Estimates, from a fitted model

Columns: ML-estimated bandgap [electron-volts]; ML-estimated volume per atom [Å³ per atom]; ML-estimated Debye temperature θ_D [K]; ML-estimated highest optical phonon frequency [cm⁻¹]; ML-estimated indentation hardness [GPa]
TaI2F0.2Cl1.8 | 1.57, 31, 130, 421, 1.48
Li0.8Na0.2GaSe2 (lithium sodium gallium selenide) | 3.03, 23, 239, 355, 2.18
Ga3K3O20Si7 | 6.67, 13.8, 486, 1131, 8.4
CeGaLiNaSe4 | 2.14, 25, 224, 317, 2.12
HfS1.5Se0.5 | 1.69, 23, 219, 321, 2.54
K0.4Rb0.6Cl (potassium rubidium chloride) | 8.18, 34, 187, 152, 0.114
MgWO3.6S0.4 (No. 13) | 3.19, 12.0, 404, 894, 6.6
Cs2LiAlI6 (cesium lithium aluminum iodide) | 4.01, 42, 108, 301, 0.79
Na2HfTe3 (sodium hafnium telluride) | 1.34, 30, 164, 191, 1.11
Cl15Na4Te2Yb | 2.66, 28, 165, 322, 0.72
FeCe2ZnS5 (iron cerium zinc sulfide) | 1.39, 21, 282, 358, 2.71
K2Mn0.92Pd0.08H9 | 3.32, 12.6, 337, 1916, 1.42
Na2SrSn0.06Ge0.94S4 (No. 161) | 3.66, 23, 269, 417, 1.93
Ga1.1In0.9Se3 (P61) | 2.21, 26, 209, 283, 2.93
S0.2111B4.0109Ge | 2.53, 10.2, 864, 1036, 23.0
Yb1.9Dy0.1O3 | 4.94, 14.2, 387, 629, 9.2
Ge0.5Sn0.5S | 1.37, 23, 240, 314, 1.01
BiOCl0.5H0.5 | 2.55, 17.3, 192, 1578, 1.66
Sr0.47Ba0.53CrO4 (strontium barium chromium oxide) (No. 14) | 2.63, 14.9, 310, 953, 3.20
Er0.52Lu0.48VO4 (erbium lutetium vanadium oxide) | 3.65, 13.0, 410, 905, 7.1
Ga2GeLi2Se6 | 2.61, 24, 238, 379, 2.95
PbTe0.54Rh0.06Se0.35S0.05 (No. 225) | 0.30, 30, 167, 75.6, 0.58
Si0.62Ge0.38 | 1.02, 21, 491, 480, 9.3
Na2HgSiSe4 | 2.30, 25, 175, 440, 1.15